InCr2Co2Te8 (Imm2) was studied in ML-r2SCAN+rVV10, where its free-carrier plasma frequency equals 1.35 eV.
A neutral O vacancy in Cs2In4O7 (P-31m) (O-rich) was studied in ML-r2SCAN, where its formation enthalpy equals 4.08 eV.
Ba₂AuN₂ (P-3) was studied in ML-r2SCAN+rVV10, where its free-carrier plasma frequency equals 1.62 eV.
K₃Rb₂Ba₃Al₄O₂(BO₃)₆F (P-62c) was studied in ML-r2SCAN, where its hole effective mass mp* equals 7.0 mₑ.
Within ML-HSE06, Mn₄Te₃Se (P-6m2) is found to have a predicted band-gap energy of 1.15 eV.
amorphous 53.8Ta₂O₅·46.2BaO was studied in ML-r2SCAN+rVV10 (remark: a learned potential made the glass), where its per-atom formation energy equals -3.18 eV per atom.
Within ML-r2SCAN+rVV10 with HSE06 band edges, the V₃B₂(100) (P4/mbm)/CrN(100) (Fm-3m) contact (remark: this method failed a lab check) is found to have an Ec − EF at the interface of 0.40 eV.
amorphous N61Ta39 at 2.714 g/cm³ was studied in ML-r2SCAN+rVV10 (remark: a learned potential made the glass), where its Young modulus equals 241 GPa.
Within ML-rev-vdW-DF2, ZnMn₂S₄ (Fd-3m) is found to have a heat of formation of -0.66 eV per atom.
Within ML-HSE06, a-Ge₆As₂₈Te₅₉S₇ (remark: a learned potential made the glass) is found to have a predicted E_gap (excl. tail states) of 1.40 eV.
Within ML-r2SCAN+rVV10, a-Hf₀.₅₅Ba₀.₃₅Sc₀.₁O₀.₆₂₅N₀.₆₅ (remark: a learned potential made the glass) is found to have a Young modulus of 82 GPa.
amorphous 55.6La₂O₃·38.7TeO₂·5.6Al₂O₃ was studied in ML-r2SCAN with HSE06's shift (remark: a learned potential made the glass; this method failed a lab check), where its predicted Tauc gap energy ET equals 3.91 eV.
amorphous N0.6Hf0.4O2.3 on 4H-SiC was studied in ML-r2SCAN with hybrid band edges (remark: a learned potential made the glass; this method failed a lab check), where its conduction band offset (barrier for electrons) equals 1.17 eV.
Ti₂N(110) covered by Pt(111) was studied in ML-r2SCAN+rVV10 (remark: this method failed a lab check), where its work of separation equals 4.79 J/m^2.
Within ML-r2SCAN+rVV10 with HSE06 band edges, the Re(10-10) (P6₃/mmc)/Cu₂HgSiSe₄(010) (Pmn2₁) contact (remark: this method failed a lab check) is found to have an Ec − EF at the interface of 0.27 eV.
Within ML-r2SCAN+U, MnFeIn₂O₆ (Ibca) is found to have a bulk modulus K of 177 GPa.